Rough figures, taken from calculations and perturbed at random.

The approximate r²SCAN+rVV10 with HSE06 band edges prediction for the VBO (Li₂PdO₂ relative to InSbS₃) of the Li₂PdO₂(001)/InSbS₃(001) heterojunction is -0.12 eV.
For R-3m Bi2Se3(0001) on I41/a HfGeO4(001), the VBO (Bi₂Se₃ relative to HfGeO₄) expected from approximate r²SCAN+rVV10 with HSE06 band edges is 2.92 eV.
Based on approximate r²SCAN+rVV10 with HSE06 band edges, the VBO (ZrO₂ relative to NbBO₄) for the monoclinic ZrO₂(110)/NbBO₄(110) heterojunction is estimated at 1.9 eV.
In the case of the BiNbO₄(010)/NdBO₃(011) heterojunction (remark: 4f levels left out), the VBO (BiNbO₄ relative to NdBO₃) from approximate r²SCAN+rVV10 with HSE06 band edges is 0.1 eV.
